Predictions of a model fitted to DFT (not calculations)

| Compound | Space group | System | Method | Remark | Result |
|---|---|---|---|---|---|
| TlCo(MoO4)(OH) | P21/c | - | ML-r2SCAN and HSE06 | - | electronic permittivity 3.9 |
| Y₂Se₂S | Cmcm | - | ML-r²SCAN | without LO-TO splitting | highest zone-center phonon frequency 319 cm-1 |
| Na₂Sr(SO₄)₂ | C2/c | - | ML-r2SCAN+rVV10 | - | shear modulus 25 GPa |
| ScFe₃C₆ (scandium iron carbide) | P6₃22 | neutral C vacancy (V_C), carbon-rich environment | ML-r²SCAN | - | formation energy 0.4 eV |
| Ti₂NbPd intermetallic | Fm3̄m | - | ML-r²SCAN | - | bulk modulus 158 GPa |
| SrMg3P2I2O8 | P1 | interstitial H, in the growth that favours it most | ML-r2SCAN with HSE06 band edges | further charges may be stable | formation energy with Fermi level in mid gap 1.7 eV |
| non-crystalline Ga₂O₃–SnO₂–Al₂O₃–GeO₂ (29.7 mol% Ga₂O₃, 50.7 mol% SnO₂, 15.2 mol% Al₂O₃, 4.3 mol% GeO₂) | - | - | ML-r2SCAN+rVV10 | a learned potential made the glass | density 5.5 g/cm³ |
| Na₂TlBiCl₆ (sodium thallium bismuth chloride) | R3 | - | ML-r2SCAN+rVV10 | - | mean electron effective mass 1.8 m_e |
| Ca₃CoFeO₆ (calcium cobalt iron oxide) | C2/c | - | ML-r2SCAN+U | without LO-TO splitting | highest zone-center phonon frequency 647 cm-1 |
| non-crystalline Te₅₅Se₂₇Ge₁₈ | - | - | ML-r2SCAN+rVV10 | a learned potential made the glass | Young's modulus 17 GPa |
| Ti₂VCr₂TcN₆(331) | F4̄3m | - | ML-r²SCAN | - | surface energy 2.1 J/m2 |
| Ca₂BiO₂(TaO₄) | Cmc2₁ | - | ML-r²SCAN | - | mean lattice thermal conductivity with one isotope of each element at 300 K by the Boltzmann equation in r2SCAN 1.5 W/(m K) |
| aluminum (Al) | P6₃/mmc | dilute-limit Ag incorporation | ML-r²SCAN | - | heat of solution from its element 0.3 eV |
| Cu3Au(111) on AlF3(10−10) (rhombohedral trifluoride structure) | - | - | ML-r2SCAN+rVV10 with HSE06 band edges | - | electron barrier 2.6 eV |
| CdAl₂Se₂O₂ | R3̄m | at 300 kelvin | ML-r2SCAN+rVV10 | - | isotopically pure lattice thermal conductivity 10 W/(m K) |
| VPt2Si3 | Pmc21 | (110) surface | ML-r²SCAN | - | work function 4.7 eV |